Predictions of a model fitted to DFT for real and hypothetical materials:

| Compound | Symmetry | System | Method | Result |
|---|---|---|---|---|
| BaLa2NiO5 | Immm | at T = 300 K | ML-r²SCAN+U | isotopically pure lattice thermal conductivity 2.0 W/(m K) |
| TlVO2(SO4) | P212121 | at 300 K | ML-DFT (r2SCAN) | isotopically pure lattice thermal conductivity 0.8 W/(m K) |
| LiScSnS4 | Imma | at T = 300 K | ML-DFT (r2SCAN) | isotopically pure lattice thermal conductivity 5 W/(m K) |
| TlAlF4 (thallium tetrafluoroaluminate) | I4/mcm | at T = 300 K | ML-r²SCAN+U | isotopically pure lattice thermal conductivity 1.6 W/(m K) |
| BaSrBi2O6 | P21 | at 300 K | ML-DFT (r2SCAN) | isotopically pure lattice thermal conductivity 1.4 W/(m K) |
| Lu2MgSnO6 | P2_1/c | at T = 300 K | ML-DFT (r2SCAN) | isotopically pure lattice thermal conductivity 4 W/(m K) |
| BaW2TeO9 | P2_1 | at T = 300 K | ML-DFT (r2SCAN) | isotopically pure lattice thermal conductivity 1.2 W/(m K) |
| La2OSe2 | P2_1/c | at T = 300 K | ML-DFT (r2SCAN) | isotopically pure lattice thermal conductivity 2.4 W/(m K) |
| Pr2Ti3O9 | Pnma | at 300 K | ML-DFT (r2SCAN) | isotopically pure lattice thermal conductivity 2.6 W/(m K) |
| SnBr2 | P63mc | - | ML-r²SCAN+rVV10 | mean lattice thermal conductivity with one isotope of each element at 300 K by the Boltzmann equation in r2SCAN 0.8 W/(m K) |
| In6TeO12 | R-3 | - | ML-DFT (r2SCAN) | mean lattice thermal conductivity with one isotope of each element at 300 K by the Boltzmann equation in r2SCAN 5 W/(m K) |
| NaLaTe2 | R-3m | at T = 300 K | ML-r²SCAN+rVV10 | isotopically pure lattice thermal conductivity 2.2 W/(m K) |
| ScAlIn2Ag4Te8 | I-4 | - | ML-DFT (r2SCAN) | mean lattice thermal conductivity with one isotope of each element at 300 K by the Boltzmann equation in r2SCAN 0.8 W/(m K) |
| NaCu2AsS4 | I-42m | - | ML-DFT (r2SCAN) | mean lattice thermal conductivity with one isotope of each element at 300 K by the Boltzmann equation in r2SCAN 1.3 W/(m K) |
| YZnAgTe2Se | P-1 | - | ML-DFT (r2SCAN) | mean lattice thermal conductivity with one isotope of each element at 300 K by the Boltzmann equation in r2SCAN 1.0 W/(m K) |
| Li3CaVN3 | R-3 | temperature: 300 | ML-DFT (r2SCAN) | mean lattice thermal conductivity with one isotope of each element at 300 K by the Boltzmann equation in r2SCAN 7 W/(m K) |
| CePd6PbO16 | P-1 | - | ML-DFT (r2SCAN) | mean lattice thermal conductivity with one isotope of each element at 300 K by the Boltzmann equation in r2SCAN 16 W/(m K) |
| Pr2SeS2 | P-3m1 | - | ML-DFT (r2SCAN) | mean lattice thermal conductivity with one isotope of each element at 300 K by the Boltzmann equation in r2SCAN 3 W/(m K) |
| Zn4SnO5 | Pa-3 | at T = 300 K | ML-DFT (r2SCAN) | isotopically pure lattice thermal conductivity 2.7 W/(m K) |
| Mg8VTeS8 | P-1 | - | ML-r²SCAN+rVV10 | mean lattice thermal conductivity with one isotope of each element at 300 K by the Boltzmann equation in r2SCAN 5 W/(m K) |
| Na2ZnAs4PdO12 | C2/c | at 300 K | ML-r²SCAN+U | isotopically pure lattice thermal conductivity 1.5 W/(m K) |
| Sc2Te3 (scandium sesquitelluride) | P2_1/m | at T = 300 K | ML-r²SCAN+rVV10 | isotopically pure lattice thermal conductivity 3 W/(m K) |
| K4Sr2MgSi2N6 | C2/m | - | ML-DFT (r2SCAN) | mean lattice thermal conductivity with one isotope of each element at 300 K by the Boltzmann equation in r2SCAN 3 W/(m K) |
| Sr4Te4WSe2 | P1 | at T = 300 K | ML-r²SCAN+rVV10 | isotopically pure lattice thermal conductivity 1.0 W/(m K) |